# Output of a DFT surrogate for materials that may not exist (not first-principles results)

Calculations on trigonal CaCd₂Sb₂(0001)/monoclinic AlGa₃N₄(010) [wurtzite (11-20)] with ML-r2SCAN+rVV10 (remark: this method failed a lab check) yield a W_sep of 0.96 J m-2.
Calculations on cubic LaAlO₃(110)/orthorhombic CaAg(010) with ML-r2SCAN+rVV10 (remark: this method failed a lab check) yield a W_sep of 1.23 J m-2.